- InPS4 (100)/potassium niobate (100) junction: ML-r2SCAN+rVV10 with HSE06 band edges ΔEv (InPS4 relative to KNbO3) -0.50 eV
- AlCo2SbTa2 in I-42d, tetragonal: ML-r2SCAN+rVV10 formation enthalpy -0.38 eV/atom
- CdCu2S2Se2Sn in C2, monoclinic, Os incorporated on the Cd sublattice (Os(Cd)): ML-HSE06 (remark: further charges may be stable) (0/-) CTL above the VBM 0.94 eV
- interface of InxGa1−xP (x = 0.75) with Al0.0625Ga0.9375As0.75Sb0.25 on a (001) InP substrate: ML-HSE06 with spin–orbit coupling (remark: this method failed a lab check) ΔEv (In0.75Ga0.25P relative to Al0.0625Ga0.9375As0.75Sb0.25) -0.62 eV
- MgAl2C2 in P-3m1: ML-r2SCAN conduction-band effective mass 0.37 m_0
- MnPt3O6 in Cmmm, interstitial Mn, in the growth that favours it most: ML-r2SCAN with HSE06 band edges (remark: further charges may be stable) midgap formation energy 3.94 eV
- Mg12Ti3Ni3Rh2O21 in C2: ML-r2SCAN+U modulus of elasticity in shear 103 GPa
- Al2Ga2Rh3 in R3m, rhombohedral: ML-r2SCAN formation enthalpy -0.82 eV/atom